Surrogate-model predictions for possibly hypothetical materials

Within ML-r2SCAN+U, triclinic MnGa3Cr2P6O24 (P1, triclinic) is found to have an elastic constant C66 of 55.8 GPa.
Within ML-r2SCAN meta-GGA, monoclinic WTiN3 (P2/m, monoclinic) is found to have an elastic constant C66 of 179.7 GPa.
Within ML-r2SCAN meta-GGA, tetragonal Ca4As2S (I-42d, tetragonal) is found to have an elastic constant C66 of 23.7 GPa.
orthorhombic Pd2Ir8In2Mg15 (Pbam, orthorhombic) was studied in ML-r2SCAN meta-GGA, where its elastic constant C66 equals 61.8 GPa.
C12H8CaN4O2 (P21/c) was studied in ML-r2SCAN+rVV10, where its elastic constant C66 equals 10.4 GPa.
Within ML-r2SCAN meta-GGA, Sc5RuIn4 (I4/mmm) is found to have an elastic constant C66 of 56.0 GPa.
Within ML-r2SCAN meta-GGA, tetragonal Ga4InPd3Y2 (P-4m2, tetragonal) is found to have an elastic constant C66 of 30.3 GPa.
Within ML-r2SCAN and HSE06, orthorhombic Ag2AcNaC3O9 (P222, orthorhombic) is found to have an elastic constant C66 of 25.8 GPa.
Within ML-r2SCAN+U, tetragonal MnFRhO6 (P4_2nm, tetragonal) is found to have an elastic constant C66 of 147.4 GPa.
Within ML-r2SCAN meta-GGA, orthorhombic Re2V3Zr4C9 (Immm, orthorhombic) is found to have an elastic constant C66 of 188.7 GPa.
Within ML-r2SCAN meta-GGA, triclinic CrSiO8S (P1, triclinic) is found to have an elastic constant C66 of 16.8 GPa.
Within ML-r2SCAN meta-GGA, KHg2InS4 (I-42m) is found to have an elastic constant C66 of 16.9 GPa.
tetragonal Fe2AgAu9 (P4/mmm, tetragonal) was studied in ML-r2SCAN meta-GGA, where its elastic constant C66 equals 30.9 GPa.
Within ML-r2SCAN meta-GGA, orthorhombic AgMoSi2 (Cmcm, orthorhombic) is found to have an elastic constant C66 of 78.5 GPa.
Within ML-r2SCAN meta-GGA, Al8Fe3SiNi (P-42m) is found to have an elastic constant C66 of 89.8 GPa.
Within ML-r2SCAN meta-GGA, orthorhombic Hf6SbC2 (Cmcm, orthorhombic) is found to have an elastic constant C66 of 109.2 GPa.